Calculated results with some random noise added

[approximate HSE06] sapphire (Al2O3), N_O-Y_Al pair: +1/0 charge-state transition energy above the VBM = 1.65 eV
[approximate HSE06] Si-I, Ga on Si's site next to interstitial Li: binding energy with the Fermi level at the valence band's top = 0.35 eV
[approximate HSE06] bulk 2H-WS2, complex of the W vacancy and N at a site normally held by S at nearest-neighbour separation: complex binding energy, N_S(-1) + v_W(-1) → N_S–v_W(-2) = -0.47 eV
[approximate HSE06] monoclinic HfO2, 1NN complex of C on the O sublattice with a single Sn atom replacing Hf: transition level below conduction band (+2/-2) = 2.59 eV
[approximate HSE06] wurtzite GaN (P63mc), substitutional C on the N site in the first coordination shell of substitutional B on the Ga site: binding energy (attraction positive) for B_Ga(0) + C_N(0) → B_Ga–C_N(0) = 0.64 eV
[approximate HSE06] wurtzite ZnO, missing Zn atom paired with a H interstitial: neutral complex dissociation energy = 3.73 eV
[approximate HSE06] BN (F-43m), vacancy-mediated Al diffusion, zinc-blende, on B's site, paired with a vacancy of B, charge -3: energy barrier for diffusion (excluding formation) (in all three dimensions) = 2.98 eV
[approximate HSE06] HfZrO4 (Pc), V_O vacancy next to a H_i interstitial, an ordered alloy (remark: the atom fills the vacancy): binding energy for v_O(0) + H_i(+1) → v_O–H_i(+1) = 2.51 eV